Estimated by a model fitted to DFT

We ran ML-r²SCAN+rVV10 on La2Zr2O7(110)/RbSmO2(10-14) and found that its work of separation per unit area is 0.79 J/m².

We ran ML-r²SCAN+rVV10 on Ni3P(100)/MgH2(100) (remark: this method failed a lab check: work of separation) and found that its work of separation per unit area is 2.05 J/m².

We ran ML-r²SCAN+rVV10 on Ir2P(100)/WSe2(0001) (remark: this method failed a lab check: work of separation) and found that its work of separation per unit area is 1.72 J/m².

We ran ML-r²SCAN+rVV10 on Pt2B(0001)/hexagonal CdSe(0001)B (remark: this method failed a lab check: work of separation) and found that its work of separation per unit area is 1.36 J/m².

We ran ML-r²SCAN+rVV10 on Cu(100)/Lu2Sn2O7(110) (remark: this method failed a lab check: work of separation) and found that its work of separation per unit area is 1.15 J/m².

We ran ML-r²SCAN+rVV10 on Hf3Te2(001)/MnAs(10-11) and found that its work of separation per unit area is 0.57 J/m².

When Nb5Si3(110)/Ta5Si3(110) is calculated with ML-r²SCAN+rVV10, the work of separation per unit area is 6.02 J/m².

We ran ML-r²SCAN+rVV10 on Pm-3m YPd3(111) on R-3m Bi2Te3(0001) (remark: this method failed a lab check: work of separation) and found that its work of separation per unit area is 1.32 J/m².

When SrCaGe(100)/KNdTe2(10-14) is calculated with ML-r²SCAN+rVV10, the work of separation per unit area is 0.71 J/m².

When hexagonal CdSe(10-10)/Bi2Se3(0001) is calculated with ML-r²SCAN+rVV10, the work of separation per unit area is 0.31 J/m².

We ran ML-r²SCAN+rVV10 on TiGe2(010)/Cu(100) and found that its work of separation per unit area is 2.5 J/m².

We ran ML-r²SCAN+rVV10 on R-3c Zr3O(10-11) on Cmcm CaTi2O4(001) and found that its work of separation per unit area is 2.57 J/m².

When Pnma SrIn2O4(101) on P-3m1 MgBr2(0001) is calculated with ML-r²SCAN+rVV10, the work of separation per unit area is 0.22 J/m².

We ran ML-r²SCAN+rVV10 on P42/mnm IrO2(100) on F-43m CdTe(100) (remark: this method failed a lab check: work of separation) and found that its work of separation per unit area is 1.27 J/m².

We ran ML-r²SCAN+rVV10 on Ti2InN(0001)/Sc5Ge3(0001) and found that its work of separation per unit area is 3.61 J/m².

When P-3m1 ZrTe2(0001) on P42/ncm AuBr(001) is calculated with ML-r²SCAN+rVV10 (remark: this method failed a lab check: work of separation), the work of separation per unit area is 0.2 J/m².

We ran ML-r²SCAN+rVV10 on Fm-3m TiC(100) on I-4 Ni3P(110) and found that its work of separation per unit area is 3.04 J/m².

When Fd-3m LaRh2(110) on P63mc CdSe(11-20) is calculated with ML-r²SCAN+rVV10 (remark: this method failed a lab check: work of separation), the work of separation per unit area is 1.74 J/m².

We ran ML-r²SCAN+rVV10 on Al(110)/Rb2S(110) (remark: this method failed a lab check: work of separation) and found that its work of separation per unit area is 0.73 J/m².

We ran ML-r²SCAN+rVV10 on Ni3Ge(100)/PaAs(100) and found that its work of separation per unit area is 4.1 J/m².

We ran ML-r²SCAN+rVV10 on TiGa3(101)/LiPb(11-20) and found that its work of separation per unit area is 1.45 J/m².

When I4/mmm In(110) on I4/m Nb5Te4(100) is calculated with ML-r²SCAN+rVV10, the work of separation per unit area is 0.7 J/m².

When a Cr(110)/Mo-terminated MoB2(0001) stack is calculated with ML-r²SCAN+rVV10 (remark: this method has passed no lab check, and failed one on pairs that react), the interface separation energy is 4.71 J/m².

We ran ML-r²SCAN+rVV10 on SrPd2(100)/Tm(10-10) and found that its work of separation per unit area is 3.04 J/m².

When CuAl(10-1)/TeO3(0001) is calculated with ML-r²SCAN+rVV10 (remark: this method failed a lab check: work of separation), the work of separation per unit area is 4.83 J/m².

We ran ML-r²SCAN+rVV10 on Hf3Ge(110)/BiGaO3(001) (remark: this method failed a lab check: work of separation) and found that its work of separation per unit area is 3.52 J/m².

We ran ML-r²SCAN+rVV10 on AgAlS2(110)/MgCl2(0001) and found that its work of separation per unit area is 0.17 J/m².

When MnPt(101)/CuAl2(110) is calculated with ML-r²SCAN+rVV10, the work of separation per unit area is 3.36 J/m².

When CaHBr(001)/Rb2Se(110) is calculated with ML-r²SCAN+rVV10, the work of separation per unit area is 0.18 J/m².

When CdCl2(0001)/Lu2Si2O7(010) is calculated with ML-r²SCAN+rVV10, the work of separation per unit area is 0.42 J/m².

We ran ML-r²SCAN+rVV10 on Ru7B3(10-10)/TaN(10-11) (P-6m2) and found that its work of separation per unit area is 5.01 J/m².

When Pnma PtGe(001) on Fm-3m Au(100) is calculated with ML-r²SCAN+rVV10, the work of separation per unit area is 2.26 J/m².